{"compound": "PbSnO3/CaSnO3 heterojunction, pseudomorphic on Ba0.5Sr0.5TiO3(001)", "method": "an ML model of a dielectric-dependent hybrid + spin-orbit coupling", "remark": "this method failed a lab check", "valence band discontinuity ΔEv (positive if higher in PbSnO3) [eV]": 1.28}
{"compound": "SrZr0.75Sn0.25O3/LaScO3 heterojunction, pseudomorphic on SrZr0.75Sn0.25O3(001)", "method": "an ML model of a dielectric-dependent hybrid + spin-orbit coupling", "remark": "this method failed a lab check", "valence band discontinuity ΔEv (positive if higher in SrZr0.75Sn0.25O3) [eV]": -0.58}
{"compound": "β-AlIn0.5Ga0.5O3/β-(In0.25Ga0.75)2O3 heterojunction, pseudomorphic on β-Ga2O3(001)", "method": "an ML model of a dielectric-dependent hybrid + spin-orbit coupling", "remark": "this method failed a lab check", "valence band discontinuity ΔEv (positive if higher in β-AlIn0.5Ga0.5O3) [eV]": -0.13}
{"compound": "K0.5Na0.5TaO3/PbTiO3 heterojunction, pseudomorphic on Ba0.5Pb0.5Zr0.5Ge0.5O3(001)", "method": "an ML model of a dielectric-dependent hybrid + spin-orbit coupling", "remark": "this method failed a lab check", "valence band discontinuity ΔEv (positive if higher in K0.5Na0.5TaO3) [eV]": -1.07}
{"compound": "β-(In0.125Ga0.875)2O3/β-Al1.25In0.5Ga0.25O3 heterojunction, pseudomorphic on β-In0.25Ga1.75O3(−201)", "method": "an ML model of a dielectric-dependent hybrid + spin-orbit coupling", "remark": "this method failed a lab check", "valence band discontinuity ΔEv (positive if higher in β-In0.25Ga1.75O3) [eV]": 0.08}
{"compound": "K0.5Na0.5Ta0.5Sb0.5O3/Ba0.5Pb0.5TiO3 heterojunction, pseudomorphic on SrZrO3(001)", "method": "an ML model of a dielectric-dependent hybrid + spin-orbit coupling", "remark": "this method failed a lab check", "valence band discontinuity ΔEv (positive if higher in K0.5Na0.5Ta0.5Sb0.5O3) [eV]": -1.03}
{"compound": "LaScO3/Sr0.5Pb0.5Zr0.25Sn0.75O3 heterojunction, pseudomorphic on KTa0.25Sb0.75O3(001)", "method": "an ML model of a dielectric-dependent hybrid + spin-orbit coupling", "remark": "this method failed a lab check", "valence band discontinuity ΔEv (positive if higher in LaScO3) [eV]": -0.50}
{"compound": "BaSn0.25Ti0.75O3/PbZr0.75Ti0.25O3 on AgNbO3(001)", "method": "an ML model of a dielectric-dependent hybrid + spin-orbit coupling", "remark": "this method failed a lab check", "valence band discontinuity ΔEv (positive if higher in BaSn0.25Ti0.75O3) [eV]": -1.08}
{"compound": "KTaO3/AgNbO3 on LSAT(001)", "method": "an ML model of a dielectric-dependent hybrid + spin-orbit coupling", "remark": "this method failed a lab check", "valence band discontinuity ΔEv (positive if higher in KTaO3) [eV]": -1.22}
{"compound": "β-(Al0.375Ga0.625)2O3/β-AlGaO3 heterojunction, pseudomorphic on β-Al0.5Ga1.5O3(010)", "method": "an ML model of a dielectric-dependent hybrid + spin-orbit coupling", "remark": "this method failed a lab check", "valence band discontinuity ΔEv (positive if higher in β-Al0.75Ga1.25O3) [eV]": 0.03}
{"compound": "SrHf0.5Ti0.5O3/KNbO3 on PrScO3(001)", "method": "an ML model of a dielectric-dependent hybrid + spin-orbit coupling", "remark": "this method failed a lab check", "valence band discontinuity ΔEv (positive if higher in SrHf0.5Ti0.5O3) [eV]": -0.32}
{"compound": "KTa0.25Nb0.75O3/CaZrO3 heterojunction, pseudomorphic on PrScO3(001)", "method": "an ML model of a dielectric-dependent hybrid + spin-orbit coupling", "remark": "this method failed a lab check", "valence band discontinuity ΔEv (positive if higher in KTa0.25Nb0.75O3) [eV]": 0.55}
{"compound": "SrTiO3/La0.5Bi0.5GaO3 heterojunction, pseudomorphic on NaNbO3(001)", "method": "an ML model of a dielectric-dependent hybrid + spin-orbit coupling", "remark": "this method failed a lab check", "valence band discontinuity ΔEv (positive if higher in SrTiO3) [eV]": -0.47}
{"compound": "β-Al0.75In0.25GaO3/β-(Al0.375Ga0.625)2O3 heterojunction, pseudomorphic on β-Al0.75In0.5Ga0.75O3(010)", "method": "an ML model of a dielectric-dependent hybrid + spin-orbit coupling", "remark": "this method failed a lab check", "valence band discontinuity ΔEv (positive if higher in β-Al0.75In0.25GaO3) [eV]": -0.02}
{"compound": "β-(Al0.75Ga0.25)2O3/β-(Al0.375Ga0.625)2O3 heterojunction, pseudomorphic on β-Al0.5Ga1.5O3(001)", "method": "an ML model of a dielectric-dependent hybrid + spin-orbit coupling", "remark": "this method failed a lab check", "valence band discontinuity ΔEv (positive if higher in β-Al1.5Ga0.5O3) [eV]": -0.22}
{"compound": "β-(In0.125Ga0.875)2O3/β-(Al0.75Ga0.25)2O3 heterojunction, pseudomorphic on β-Al0.75Ga1.25O3(010)", "method": "an ML model of a dielectric-dependent hybrid + spin-orbit coupling", "remark": "this method failed a lab check", "valence band discontinuity ΔEv (positive if higher in β-In0.25Ga1.75O3) [eV]": 0.14}
{"compound": "PbTiO3/CaZrO3 heterojunction, pseudomorphic on LaInO3(001)", "method": "an ML model of a dielectric-dependent hybrid + spin-orbit coupling", "remark": "this method failed a lab check", "valence band discontinuity ΔEv (positive if higher in PbTiO3) [eV]": 1.43}
{"compound": "SrSnO3/CaTiO3 heterojunction, pseudomorphic on SrHf0.25Ge0.75O3(001)", "method": "an ML model of a dielectric-dependent hybrid + spin-orbit coupling", "remark": "this method failed a lab check", "valence band discontinuity ΔEv (positive if higher in SrSnO3) [eV]": -0.82}
{"compound": "NaSbO3/KTa0.5Nb0.5O3 heterojunction, pseudomorphic on PbHf0.25Ti0.75O3(001)", "method": "an ML model of a dielectric-dependent hybrid + spin-orbit coupling", "remark": "this method failed a lab check", "valence band discontinuity ΔEv (positive if higher in NaSbO3) [eV]": -0.53}
{"compound": "Ba0.5Pb0.5Hf0.75Ge0.25O3/KTa0.75Nb0.25O3 heterojunction, pseudomorphic on CaSnO3(001)", "method": "an ML model of a dielectric-dependent hybrid + spin-orbit coupling", "remark": "this method failed a lab check", "valence band discontinuity ΔEv (positive if higher in Ba0.5Pb0.5Hf0.75Ge0.25O3) [eV]": 0.76}
{"compound": "LaScO3/Sr0.5Pb0.5SnO3 on BaSnO3(001)", "method": "an ML model of a dielectric-dependent hybrid + spin-orbit coupling", "remark": "this method failed a lab check", "valence band discontinuity ΔEv (positive if higher in LaScO3) [eV]": -0.33}
{"compound": "PbTiO3/AgTaO3 heterojunction, pseudomorphic on AgTaO3(001)", "method": "an ML model of a dielectric-dependent hybrid + spin-orbit coupling", "remark": "this method failed a lab check", "valence band discontinuity ΔEv (positive if higher in PbTiO3) [eV]": 0.52}
{"compound": "SrSnO3/Sr0.5Pb0.5TiO3 heterojunction, pseudomorphic on SrTiO3(001)", "method": "an ML model of a dielectric-dependent hybrid + spin-orbit coupling", "remark": "this method failed a lab check", "valence band discontinuity ΔEv (positive if higher in SrSnO3) [eV]": -1.84}
{"compound": "β-(Al0.75Ga0.25)2O3/β-Al1.25In0.25Ga0.5O3 heterojunction, pseudomorphic on β-Al0.25In0.25Ga1.5O3(010)", "method": "an ML model of a dielectric-dependent hybrid + spin-orbit coupling", "remark": "this method failed a lab check", "valence band discontinuity ΔEv (positive if higher in β-Al1.5Ga0.5O3) [eV]": 0.02}